Machine-learning estimates, not calculations

The Ta_C–V_C complex, q = +1 in SiC (4H) was studied in ML-r2SCAN, where its energy barrier for diffusion (excluding formation) equals 5.82 eV.
The 1NN complex of a single Ca atom replacing Hf with Ca at a site normally held by Hf in monoclinic HfO2 was studied in ML-HSE06, where its reaction energy gain for Ca_Hf(0) + Ca_Hf(0) → Ca_Hf–Ca_Hf(0) equals 0.58 eV.
Interstitial manganese diffusion in GaN (P63mc) (wurtzite, charge +3) was studied in estimated r2SCAN, where its rate-limiting migration barrier equals 1.29 eV.
Within ML-predicted HSE06, the V_Zr defect and Mn at an interstitial site on neighbouring sites in monoclinic ZrO2 (remark: shallow levels aren't counted) is found to have a ε(0/-1) referenced to the valence band edge of 1.87 eV.
Substitutional Cl on the O sublattice next to Li replacing an Al atom in α-Al2O3 was studied in ML-HSE06 (remark: shallow levels aren't counted), where its transition level above valence band (+2/+1) equals 0.52 eV.
Within ML-predicted HSE06, Pd on Si's site next to interstitial Cl in diamond cubic Si (Fd-3m) is found to have a binding energy of the pair in charge state +1 of 0.98 eV.
Within surrogate HSE06, oxygen replacing a nitrogen atom beside substitutional molybdenum on the aluminum sublattice in 2H-AlN (remark: shallow levels aren't counted) is found to have a +3/+2 charge-state transition energy above the VBM of 1.1 eV.